crystal & space group & case & functional & remark & result \\
\hline
Si0.03125Ge0.96875/Si0.75Ge0.25 on Si0.25Ge0.75(110) & - & - & ML-HSE06 with spin–orbit coupling & this method failed a lab check & conduction band offset E$_{c}$(Si$_{0.75}$Ge$_{0.25}$) − E$_{c}$(Si$_{0.03125}$Ge$_{0.96875}$) -0.30 eV \\
Sr$_{3}$TeS$_{2}$ & P$\bar{3}$m1 & - & ML-r²SCANh & - & high-frequency relative permittivity 4.59 \\
C10H8O6Zn & C2/c & neutral Zn vacancy, Zn-rich & ML-r²SCAN+rVV10 & - & energy of formation 5.44 eV \\
Pm-3m Cu3Au(100) on Fd-3m ZnAl2O4(110) & - & - & ML-r²SCAN+rVV10 with HSE06 band edges & this method failed a lab check & E$_{c}$ − E$_{F}$ at the interface 2.51 eV \\